Estimated by a model fitted to DFT

Q: What does estimated r2SCAN+rVV10 give for CrB4 (001) (Pnnm)/Ru (10-11) (P63/mmc)?
A: The ideal work of separation (W_sep) is 5.15 J/m^2.

Task: estimate the estimated r2SCAN+rVV10 result for LiZn (100) (Fd-3m)/GaAs (110) (F-43m) (remark: this method failed a lab check: work of separation).
Answer: ideal work of separation (W_sep) 1.18 J/m^2

Q: What does estimated r2SCAN+rVV10 give for TiB2 (10-11) (P6/mmm)/SrCl2 (110) (Fm-3m) (remark: this method failed a lab check: work of separation)?
A: The ideal work of separation (W_sep) is 0.55 J/m^2.

Q: What does estimated r2SCAN+rVV10 give for Ti5Al2C3 (0001) (R-3m)/CdS (0001)B (P63mc) (remark: this method failed a lab check: work of separation)?
A: The ideal work of separation (W_sep) is 3.63 J/m^2.

Q: What does estimated r2SCAN+rVV10 give for HfO2 (110) (Fm-3m)/Na3As (0001) (P63/mmc)?
A: The ideal work of separation (W_sep) is 0.75 J/m^2.

Q: What does estimated r2SCAN+rVV10 give for Ta2Ni (211) (I4/mcm)/CaF2 (111) (Fm-3m) (remark: this method failed a lab check: work of separation)?
A: The ideal work of separation (W_sep) is 0.86 J/m^2.

Q: What does estimated r2SCAN+rVV10 give for TiB2 (10-11) (P6/mmm)/ZnWO4 (110) (P2/c) (remark: this method failed a lab check: work of separation)?
A: The ideal work of separation (W_sep) is 1.95 J/m^2.

Q: What does estimated r2SCAN+rVV10 give for In (110) (I4/mmm)/Pm (0001) (P63/mmc)?
A: The ideal work of separation (W_sep) is 2.1 J/m^2.

Q: What does estimated r2SCAN+rVV10 give for PtSb (10-10) (P63/mmc)/Ta4AlC3 (0001) (P63/mmc)?
A: The ideal work of separation (W_sep) is 3 J/m^2.

Q: What does estimated r2SCAN+rVV10 give for the interface between Pb (001) and VB (111) (remark: this method has passed no lab check, and failed one on pairs that react)?
A: The separation work is 1.72 J/m^2.

Q: What does estimated r2SCAN+rVV10 give for TiAl(101) on BaSO4(100) (baryte structure) (remark: this method failed a lab check: a work of adhesion's change between two substrates)?
A: The separation work is 0.85 J/m^2.

Task: estimate the estimated r2SCAN+rVV10 result for Pm-3m PbTiO3(100) on I-42d CuGaS2(110).
Answer: ideal work of separation (W_sep) 0.78 J/m^2

Q: What does estimated r2SCAN+rVV10 give for Pm-3m MgAg(110) on I4/mmm Sr4P2O(001) (remark: this method failed a lab check: work of separation)?
A: The ideal work of separation (W_sep) is 1.06 J/m^2.

Task: estimate the estimated r2SCAN+rVV10 result for Co (111) (Fm-3m)/CoSi (100) (P213).
Answer: ideal work of separation (W_sep) 4.09 J/m^2

Q: What does estimated r2SCAN+rVV10 give for Ta2N (0001) (P-31m)/TiSe2 (0001) (P-3m1)?
A: The ideal work of separation (W_sep) is 2.42 J/m^2.

Q: What does estimated r2SCAN+rVV10 give for Cmcm FeAl6(100) on P4/mmm TaRu(101)?
A: The ideal work of separation (W_sep) is 3.74 J/m^2.

Q: What does estimated r2SCAN+rVV10 give for MgWO4 (010) (P2/c)/Y2Ge2O7 (001) (P43212)?
A: The ideal work of separation (W_sep) is 1.36 J/m^2.

Q: What does estimated r2SCAN+rVV10 give for BaGeO3 (001) (P212121)/PtF4 (010) (Fdd2)?
A: The ideal work of separation (W_sep) is 1.26 J/m^2.

Q: What does estimated r2SCAN+rVV10 give for the interface between Sn (100) and Ti-terminated CaTiO3 (010) (remark: this method failed a lab check: a work of adhesion's change between two substrates)?
A: The separation work is 0.56 J/m^2.

Q: What does estimated r2SCAN+rVV10 give for Au (111) (Fm-3m)/Co2FeAl (111) (Fm-3m)?
A: The ideal work of separation (W_sep) is 3.19 J/m^2.

Q: What does estimated r2SCAN+rVV10 give for Ni3S2 (10-11) (R32)/Mg (10-11) (P63/mmc)?
A: The ideal work of separation (W_sep) is 1.61 J/m^2.

Task: estimate the estimated r2SCAN+rVV10 result for InAs (100) (F-43m)/Cu2ZnGeTe4 (001) (I-4).
Answer: ideal work of separation (W_sep) 1.12 J/m^2

Q: What does estimated r2SCAN+rVV10 give for Sb2S3 (100) (Pnma)/YCrO3 (001) (Pnma)?
A: The ideal work of separation (W_sep) is 0.76 J/m^2.

Task: estimate the estimated r2SCAN+rVV10 result for PrMg2 (111) (Fd-3m)/La2GeI2 (0001) (R-3m) (remark: this method failed a lab check: work of separation).
Answer: ideal work of separation (W_sep) 0.56 J/m^2